Read every value below as a machine-learned estimate of what the stated method would give, not as a calculation or measurement. Some random noise has been added.

For tungsten monoboride (112) covered first with F at a dose of 1.2e15 cm^-2 and then with gold(001) (remark: this method has passed no lab check, and failed one on pairs that react), the relaxed adhesion energy (work per area to split the interface, minimized over which surface keeps the impurity) expected from ML-estimated r2SCAN+rVV10 is 0.4 J m-2.
For the work of separation for lanthanum(111) in contact with hafnium carbide (001) across an interface containing 1.43 ML of S (remark: this method has passed no lab check, and failed one on pairs that react), the ML-estimated r2SCAN+rVV10 value is 0.6 J m-2.
The ML-estimated r2SCAN relaxed separation work for tin(100) deposited over S at 1.12 monolayer coverage on vanadium nitride (001) (remark: not checked against measurements) is 0.5 J m-2.
[ML-estimated r2SCAN+rVV10] The work of adhesion (energy per area to part the interface into relaxed surfaces, leaving the impurity where the energy is lower) for titanium nitride (001)/Hf-terminated strontium hafnate (101) with 9.0 atoms of C per square nanometre between film and substrate (remark: this method failed a lab check: a work of adhesion's change between two substrates) is about 0.7 J m-2.
Within ML-estimated r2SCAN, the interfacial work of separation for gold(111) deposited over B impurities at 1.4e15 cm⁻² on tin dioxide (110) (remark: not checked against measurements) comes to 1.4 J m-2.
Entry for the chromium(110)/rock salt-type tantalum nitride (110) boundary decorated with H at a dose of 1.3e15 cm^-2 (remark: not checked against measurements): ML-estimated r2SCAN relaxed separation work (lower of the values for leaving the impurity on the film or on the substrate) = about 2.8 J m-2.
Next is niobium pentoxide (111) coated with molybdenum(110), with 1.4e15 C atoms per square centimetre at the boundary (remark: this method failed a lab check: a work of adhesion's change between two substrates), where ML-estimated r2SCAN+rVV10 puts the relaxed work of separation (impurity left on the energetically preferred surface) at 0.7 J m-2.
Estimated work of separation for a layer of aluminum(111) on a substrate of TiSi-terminated pentatitanium trisilicide (0001) with B at 0.86 monolayer coverage sandwiched between them (remark: this method has passed no lab check, and failed one on pairs that react) (ML-estimated r2SCAN+rVV10): about 2.26 J m-2.
In the case of tungsten(110) on polar orthorhombic hafnia-type hafnium oxide (210) with H impurities at 9.6e14 cm⁻² between them (remark: not checked against measurements), the relaxed work of separation (impurity left on the energetically preferred surface) from ML-estimated r2SCAN is 0.7 J m-2.
In the case of the silver(001)/zinc oxide (10-10) interface with a sheet density of 5.0e14 N atoms per cm² (remark: not checked against measurements), the work of separation after relaxation from ML-estimated r2SCAN is about 0.1 J m-2.
For the relaxed work of separation (cost per unit area of detaching the film, with the impurity on the more favourable face) for the thallium(0001)/niobium monoboride (111) boundary decorated with Cl at 0.88 monolayer coverage (remark: this method has passed no lab check, and failed one on pairs that react), the ML-estimated r2SCAN+rVV10 value is about 0.65 J m-2.
ML-estimated r2SCAN+rVV10 work of separation (relaxed separated slabs minus the joined interface, per unit area, with the impurity on its preferred side) for iron(110) deposited over 6.3e14 atoms/cm² of S on BaO-terminated barium titanate (001) (remark: this method failed a lab check: a work of adhesion's change between two substrates): 0.5 J m-2.
System: the indium(101)-on-tetragonal zirconia-type hafnium oxide (101) interface carrying O at a dose of 3.6e14 cm^-2 (remark: not checked against measurements); functional: ML-estimated r2SCAN; relaxed separation work (lower of the values for leaving the impurity on the film or on the substrate): 1.00 J m-2.
For reference, the ML-estimated r2SCAN relaxed work of separation (cost per unit area of detaching the film, with the impurity on the more favourable face) for the barium(110)/molybdenum monocarbide (10-10) boundary decorated with 4.7e14 atoms/cm² of B (remark: not checked against measurements) is 2.65 J m-2.
Our ML-estimated r2SCAN estimate of the separation energy per unit area (after relaxation, impurity kept on the side that minimizes the energy) for ruthenium(0001) on magnesium oxide (110) with C impurities at 9.6e14 cm⁻² where the two meet (remark: not checked against measurements) is about 1.9 J m-2.
For gold(111) on Mo-terminated trimolybdenum silicide (001) with an amount of Cl equivalent to 1/2 ML trapped beneath the film (remark: not checked against measurements), the impurity-modified work of separation at the ML-estimated r2SCAN level of theory is 0.0 J m-2.
